Task: estimate the ML-HSE06+SOC result for the GaAs1−xSbx (x = 0.25)–AlAs1−xPx (x = 0.125) heterointerface, coherently strained to (001)-oriented Ge (remark: this method failed a lab check).
Answer: hole barrier from the first layer into the second 1.00 eV

Task: estimate the ML-r2SCAN result for La₀.₆₅Nb₀.₁₉Si₀.₁₆O₁.₇₇ glass (remark: a learned potential made the glass).
Answer: static dielectric constant 21.3